compound	space group	case	functional	remark	result
NaAg₁₆Cu₇P₈S₃₂	I4̄, #82	substitutional N impurity at the P site, in the growth that favours it most	ML-r²SCAN with HSE06 band edges	further charges may be stable	formation energy with the Fermi level at midgap 2.70 eV
AlSnAsO₄	Pmc2₁, #26	antisite Al on the Sn sublattice, in the growth that favours it most	ML-r²SCAN with HSE06 band edges	further charges may be stable	formation energy with the Fermi level at midgap 2.65 eV
Cr₂O₃(SeO₃)₂	P2₁/c, #14	substitutional As impurity at the Cr site, in the growth that favours it most	ML-r²SCAN+rVV10 with HSE06 band edges	further charges may be stable	formation energy with the Fermi level at midgap 1.04 eV
Zn₃BeS₄	I4̄2m, #121	substitutional Ta impurity at the Be site, in the growth that favours it most	ML-r²SCAN with HSE06 band edges	further charges may be stable	formation energy with the Fermi level at midgap 2.10 eV
TiPbO₃	P2₁/m, #11	substitutional Sc impurity at the Ti site, in the growth that favours it most	ML-r²SCAN+rVV10 with HSE06 band edges	further charges may be stable	formation energy with the Fermi level at midgap 0.19 eV
BaMgO2	Cmcm	La on Ba's site, in the growth that favours it most	ML-r²SCAN with HSE06 band edges	further charges may be stable	formation energy with the Fermi level at midgap -1.09 eV
BaIn₂Se₄	Fddd, #70	antisite Se on the In sublattice, in the growth that favours it most	ML-r²SCAN+rVV10 with HSE06 band edges	further charges may be stable	formation energy with the Fermi level at midgap 1.30 eV
BeInAsSe	R3m	Be vacancy, in the growth that favours it most	ML-r²SCAN+rVV10 with HSE06 band edges	further charges may be stable	formation energy with the Fermi level at midgap 0.62 eV
YSc2N3	P-3m1	V on Sc's site, in the growth that favours it most	ML-r²SCAN with HSE06 band edges	further charges may be stable	formation energy with the Fermi level at midgap 0.90 eV
RbAg₃S₂	C2/m, #12	substitutional Gd impurity at the Ag site, in the growth that favours it most	ML-r²SCAN with HSE06 band edges	further charges may be stable	formation energy with the Fermi level at midgap 1.39 eV
ordered Ga₀.₂₅Al₀.₇₅P	P4̄3m, #215	substitutional Co impurity at the Ga site	an ML model of the study of a defect (r²SCAN, against HSE06's band edges)	further charges may be stable	defect formation energy (DFE) with E_F at the center of the band gap, under defect-favoring growth conditions 1.55 eV
CaGa2O4	P21/c	Ga on Ca's site, in the growth that favours it most	ML-r²SCAN with HSE06 band edges	further charges may be stable	formation energy with the Fermi level at midgap 0.52 eV
ordered InAs₀.₇₅P₀.₂₅	P4̄3m, #215	substitutional Fe impurity at the In site, in the growth that favours it most	ML-r²SCAN+rVV10 with HSE06 band edges	further charges may be stable	formation energy with the Fermi level at midgap 1.53 eV
CsPt₃Se₄Cl₂	P1̄, #2	Pt-site vacancy, in the growth that favours it most	ML-r²SCAN+rVV10 with HSE06 band edges	further charges may be stable	formation energy with the Fermi level at midgap 1.48 eV
PbSnTe₂	P4/mmm, #123	H at an interstitial site	an ML model of the study of a defect (r²SCAN+rVV10, against HSE06's band edges)	further charges may be stable	defect formation energy (DFE) with E_F at the center of the band gap, under defect-favoring growth conditions 1.61 eV
Ag₂BeSnS₄	I4̄2m, #121	Ag-site vacancy, in the growth that favours it most	ML-r²SCAN+rVV10 with HSE06 band edges	further charges may be stable	formation energy with the Fermi level at midgap 0.33 eV
Dy₃CuSnSe₇	P6₃, #173	Sn-site vacancy, in the growth that favours it most	ML-r²SCAN with HSE06 band edges	further charges may be stable	formation energy with the Fermi level at midgap 2.85 eV
Sr₂CuO₂Br	R3̄m, #166	substitutional La impurity at the Sr site, in the growth that favours it most	ML-r²SCAN with HSE06 band edges	further charges may be stable	formation energy with the Fermi level at midgap 1.08 eV
ZnSiO₃	R3̄, #148	antisite Si on the Zn sublattice, in the growth that favours it most	ML-r²SCAN with HSE06 band edges	further charges may be stable	formation energy with the Fermi level at midgap 0.96 eV
Ca₃Si₂P₄	P2₁/c, #14	substitutional W impurity at the P site, in the growth that favours it most	ML-r²SCAN with HSE06 band edges	further charges may be stable	formation energy with the Fermi level at midgap 3.86 eV
SnGe₂S₃	Pnma, #62	substitutional P impurity at the S site, in the growth that favours it most	ML-r²SCAN+rVV10 with HSE06 band edges	further charges may be stable	formation energy with the Fermi level at midgap 0.46 eV
Bi₂S₃	Imm2, #44	substitutional C impurity at the Bi site, in the growth that favours it most	ML-r²SCAN with HSE06 band edges	further charges may be stable	formation energy with the Fermi level at midgap 2.58 eV
LaAgSeS	P21/c	Se vacancy, in the growth that favours it most	ML-r²SCAN with HSE06 band edges	further charges may be stable	formation energy with the Fermi level at midgap 2.22 eV
Ge₂SiS₄	P2₁/c, #14	substitutional N impurity at the S site, in the growth that favours it most	ML-r²SCAN+rVV10 with HSE06 band edges	further charges may be stable	formation energy with the Fermi level at midgap 1.58 eV